Estimated by a model fitted to DFT

## Si, Na interstitial next to Se on a lattice site (Na$_{\mathrm{i}}$–Se$_{\mathrm{Si}}$)
estimated DFT-HSE06 results
E$_{b}$ for Fermi level in the middle of the gap (positive if bound): 0.15 eV

## β-Ga$_{2}$O$_{3}$ (C2/m, no. 12), Sc-for-Ga substitution next to a S-for-O substitution (Sc$_{\mathrm{Ga}}$–S$_{\mathrm{O}}$)
ML-predicted DFT-HSE06 results
E$_{b}$ for Fermi level in the middle of the gap (positive if bound): -0.31 eV

## wurtzite GaN (P63mc), Ta on Ga's site next to a vacancy of N
estimated DFT-HSE06 results
E$_{b}$ for (Ta$_{\mathrm{Ga}}$–V$_{\mathrm{N}}$)$^{•}$ formed from Ta$_{\mathrm{Ga}}^{×}$ + V$_{\mathrm{N}}^{•}$ (positive if bound): 1.45 eV

## α-SnO, N-for-O substitution next to a Hf-for-Sn substitution (N$_{\mathrm{O}}$–Hf$_{\mathrm{Sn}}$)
ML-predicted DFT-HSE06 results
E$_{b}$ for (Hf$_{\mathrm{Sn}}$–N$_{\mathrm{O}}$)′ formed from Hf$_{\mathrm{Sn}}^{×}$ + N$_{\mathrm{O}}$′ (positive if bound): -0.01 eV

## bixbyite In$_{2}$O$_{3}$, Cu interstitial next to a Zn-for-In substitution (Cu$_{\mathrm{i}}$–Zn$_{\mathrm{In}}$)
ML-DFT-HSE06 results
E$_{b}$ for (Zn$_{\mathrm{In}}$–Cu$_{\mathrm{i}}$)$^{•}$ formed from Zn$_{\mathrm{In}}$′ + Cu$_{\mathrm{i}}^{••}$ (positive if bound): 1.54 eV

## wurtzite AlN (P63mc), Mg on Al's site next to Na on Al's site
surrogate DFT-HSE06 results
E$_{b}$ for (Mg$_{\mathrm{Al}}$–Na$_{\mathrm{Al}}$)$^{×}$ formed from Mg$_{\mathrm{Al}}^{×}$ + Na$_{\mathrm{Al}}^{×}$ (positive if bound): 0.63 eV

## cubic diamond (C), Sn on a lattice site next to Cl on a lattice site (Sn$_{\mathrm{C}}$–Cl$_{\mathrm{C}}$)
ML-DFT-HSE06 results
E$_{b}$ for (Cl$_{\mathrm{C}}$–Sn$_{\mathrm{C}}$)$^{•}$ formed from Cl$_{\mathrm{C}}^{•}$ + Sn$_{\mathrm{C}}^{×}$ (positive if bound): 0.87 eV

## 4H-SiC (P6$_{3}$mc, no. 186), P-for-Si substitution next to a Mg-for-C substitution (P$_{\mathrm{Si}}$–Mg$_{\mathrm{C}}$)
estimated DFT-HSE06 results
E$_{b}$ for neutral defects (positive if bound): 3.41 eV

## ZrSiO4 (I41/amd), Ge on Zr's site next to interstitial Fe
ML-estimated DFT-HSE06 results
E$_{b}$ for Fermi level in the middle of the gap (positive if bound): 0.64 eV

## rutile SnO$_{2}$, H interstitial next to a P-for-O substitution (H$_{\mathrm{i}}$–P$_{\mathrm{O}}$)
ML-estimated DFT-HSE06 results
E$_{b}$ for Fermi level at the valence band maximum (positive if bound): -1.48 eV

## ZnGaInO$_{4}$ (P2/m, no. 10), vacancy on the In sublattice next to a Br-for-O substitution (V$_{\mathrm{In}}$–Br$_{\mathrm{O}}$), an ordered alloy
surrogate DFT-HSE06 results
E$_{b}$ for (Br$_{\mathrm{O}}$–V$_{\mathrm{In}}$)′′ formed from Br$_{\mathrm{O}}^{•}$ + V$_{\mathrm{In}}$′′′ (positive if bound): 2.37 eV

## ferroelectric orthorhombic HfO$_{2}$, vanadium interstitial next to the N interstitial
ML-predicted DFT-HSE06 results
E$_{b}$ for (N$_{\mathrm{i}}$–vanadium$_{\mathrm{i}}$)$^{×}$ formed from N$_{\mathrm{i}}$′ + vanadium$_{\mathrm{i}}^{•}$ (positive if bound): 0.88 eV

## α-Al2O3 (R-3c), Hf on Al's site next to W on Al's site
surrogate DFT-HSE06 results
E$_{b}$ for (Hf$_{\mathrm{Al}}$–W$_{\mathrm{Al}}$)$^{••••}$ formed from Hf$_{\mathrm{Al}}^{•}$ + W$_{\mathrm{Al}}^{•••}$ (positive if bound): -1.25 eV

## alpha-quartz SiO$_{2}$ (P3$_{2}$21, no. 154), C-for-O substitution next to a Ba-for-Si substitution (C$_{\mathrm{O}}$–Ba$_{\mathrm{Si}}$)
surrogate DFT-HSE06 results
E$_{b}$ for (Ba$_{\mathrm{Si}}$–C$_{\mathrm{O}}$)$^{•••}$ formed from Ba$_{\mathrm{Si}}^{•}$ + C$_{\mathrm{O}}^{••}$ (positive if bound): 6.32 eV

## ZnO, Ti-for-Zn substitution next to a Ti-for-Zn substitution (Ti$_{\mathrm{Zn}}$–Ti$_{\mathrm{Zn}}$)
ML-DFT-HSE06 results
E$_{b}$ for Fermi level at the conduction band minimum (positive if bound): -0.21 eV

## 2H-MoS$_{2}$, Cr interstitial next to a Re-for-Mo substitution (Cr$_{\mathrm{i}}$–Re$_{\mathrm{Mo}}$)
ML-estimated DFT-HSE06 results
E$_{b}$ for neutral defects (positive if bound): 0.45 eV

## rutile TiO$_{2}$, Be interstitial next to a Mg-for-Ti substitution (Be$_{\mathrm{i}}$–Mg$_{\mathrm{Ti}}$)
ML-estimated DFT-HSE06 results
E$_{b}$ for (Mg$_{\mathrm{Ti}}$–Be$_{\mathrm{i}}$)′ formed from Mg$_{\mathrm{Ti}}$′′ + Be$_{\mathrm{i}}^{•}$ (positive if bound): 0.27 eV

## monoclinic ZrO2 (P21/c), Ta on Zr's site next to interstitial Fe
ML-predicted DFT-HSE06 results
E$_{b}$ for (Ta$_{\mathrm{Zr}}$–Fe$_{\mathrm{i}}$)′ formed from Ta$_{\mathrm{Zr}}^{×}$ + Fe$_{\mathrm{i}}$′ (positive if bound): 0.43 eV

## CuAu-I ordered In$_{0.5}$Ga$_{0.5}$As (P$\bar{4}$m2, no. 115), Lu-for-Ga substitution next to a F-for-As substitution (Lu$_{\mathrm{Ga}}$–F$_{\mathrm{As}}$), an ordered alloy
surrogate DFT-HSE06 results
E$_{b}$ for (F$_{\mathrm{As}}$–Lu$_{\mathrm{Ga}}$)$^{•}$ formed from F$_{\mathrm{As}}^{•}$ + Lu$_{\mathrm{Ga}}^{×}$ (positive if bound): 0.94 eV

## sphalerite (ZnS), C interstitial next to a Ga-for-Zn substitution (C$_{\mathrm{i}}$–Ga$_{\mathrm{Zn}}$)
ML-estimated DFT-HSE06 results
E$_{b}$ for (Ga$_{\mathrm{Zn}}$–C$_{\mathrm{i}}$)$^{••}$ formed from Ga$_{\mathrm{Zn}}^{•}$ + C$_{\mathrm{i}}^{•}$ (positive if bound): -0.25 eV

## alpha-quartz GeO$_{2}$, B-for-Ge substitution next to an As-for-Ge substitution (B$_{\mathrm{Ge}}$–As$_{\mathrm{Ge}}$)
ML-DFT-HSE06 results
E$_{b}$ for (As$_{\mathrm{Ge}}$–B$_{\mathrm{Ge}}$)′′ formed from As$_{\mathrm{Ge}}$′ + B$_{\mathrm{Ge}}$′ (positive if bound): -0.15 eV

## cubic Sc$_{2}$O$_{3}$ (Ia$\bar{3}$, no. 206), Mg-for-Sc substitution next to a La-for-Sc substitution (Mg$_{\mathrm{Sc}}$–La$_{\mathrm{Sc}}$)
surrogate DFT-HSE06 results
E$_{b}$ for (La$_{\mathrm{Sc}}$–Mg$_{\mathrm{Sc}}$)′ formed from La$_{\mathrm{Sc}}^{×}$ + Mg$_{\mathrm{Sc}}$′ (positive if bound): 0.2 eV

## InP, O interstitial next to a Be-for-In substitution (O$_{\mathrm{i}}$–Be$_{\mathrm{In}}$)
estimated DFT-HSE06 results
E$_{b}$ for (Be$_{\mathrm{In}}$–O$_{\mathrm{i}}$)′ formed from Be$_{\mathrm{In}}$′ + O$_{\mathrm{i}}^{×}$ (positive if bound): 0.41 eV

## ordered Hf$_{0.5}$Zr$_{0.5}$O$_{2}$ (Pc, no. 7), N interstitial next to a Cd-for-Hf substitution (N$_{\mathrm{i}}$–Cd$_{\mathrm{Hf}}$), an ordered alloy
ML-estimated DFT-HSE06 results
E$_{b}$ for Fermi level at the conduction band minimum (positive if bound): -0.11 eV